# Machine-learning estimates for real and hypothetical materials

When PaMnLaO6 (P312) is calculated with ML-HSE06, the refractive index is 2.17. When Ti4Zn2SiNi2O14 (R3) is calculated with ML-HSE06, the magnetization M is 0.001 μ_B/atom. We ran ML-r2SCAN+rVV10 on PtP2Se6 (Fddd) (temperature: 300 K) and found that its median mean free path of heat carriers is 53 nm. We ran ML-r²SCAN on Sr20BSb2Pt3C6 (Pmmm) and found that its Fermi-level density of states is 0.334 per eV per atom. We ran ML-r²SCAN on Pt2La7S2 (Imm2) and found that its predicted fundamental gap including spin–orbit effects is 0.00 eV. When NiCo4Mg2As2 (R-3m) is calculated with ML-r²SCAN, the bulk-to-shear modulus ratio is 1.82. When KVO6Se (P2_12_12_1) (temperature: 300 K) is calculated with ML-r²SCAN, the phononic part of the thermal conductivity is 1.03 W/m·K. We ran ML-r2SCAN shifted to the HSE06 gap on Zn7Ti8PN17 (Cmce) and found that its direct contribution to the absorption coefficient at 589 nm is 0.1 per μm. When Fe3VMnO8 (Pnma) is calculated with ML-r2SCAN+U, the maximum phonon frequency is 886 cm-1. When CuScGe2SeS5 (P-1) is calculated with ML-r²SCAN, the κL,min is 0.599 W/m·K. When SrCaNiP2O8 (P-1) (temperature: 300 K) is calculated with ML-r2SCAN+U, the Cv-weighted anharmonic phonon linewidth as % of frequency is 2.56. We ran ML-r2SCAN+rVV10 shifted to the HSE06 gap on BaNaSbSe3 (P2_1/c) and found that its direct contribution to the absorption coefficient at 589 nm is 0.0 per μm. When C12Li15Cl2NO2Sn (Cc) is calculated with ML-r2SCAN+rVV10 shifted to the HSE06 gap, the long-wavelength refractive index is 1.98. When Al on As's site in LaAs2 (Cc) (in the growth that favours it most) is calculated with ML-r2SCAN with HSE06 band edges (remark: further charges may be stable), the formation energy E_f of the defect with charge -1 for a Fermi level at the top of the valence band is 2.77 eV. We ran ML-r2SCAN+rVV10 shifted to the HSE06 gap on SnRaTe2 (P2_1/c) and found that its refractive index nc at 589 nm is 3.68. When RhNiGd12Se2S2 (Pnma) is calculated with ML-r2SCAN+rVV10, the ρλ along the most favorable axis is 27.4 ×10⁻¹⁶ Ω m². When an In_{Y} center in InYSrSe3 (Cmcm) (optimal growth conditions for forming the defect) is calculated with ML-r2SCAN+rVV10 with HSE06 band edges (remark: further charges may be stable), the formation energy E_f of the defect with charge -1 for a Fermi level at the top of the valence band is 1.28 eV. When MoBaF6 (P-1) is calculated with ML-r2SCAN+U, the pressure derivative of the band gap is -8 meV/GPa. When Na3BrO4 (Pmn2_1) is calculated with ML-r2SCAN shifted to the HSE06 gap, the direct contribution to the absorption coefficient at 589 nm is 0.0 per μm. When Pt3Ni3V2 (Pmmm) is calculated with ML-r²SCAN, the bulk-to-shear modulus ratio is 2.05. We ran ML-r²SCAN on Zn2PdSc3 (P4/mmm) and found that its elastic tensor component C44 is 62.5 GPa. We ran ML-r2SCAN+rVV10 on Tc2SnTe2Se4 (P3m1) and found that its ab-plane effective electron mass is 0.55 m₀. When hexagonal close-packed Os(0001) on top of trigonal SiTe2(01-11), fit 4 is calculated with ML-r2SCAN+rVV10, the d_min (film–substrate) is 2.47 Å. We ran ML-r2SCAN+rVV10 with HSE06 band edges on S on Sb's site in SbI3 (R-3) (remark: further charges may be stable) and found that its trap depth Ec − Et (+/0) is 1.80 eV.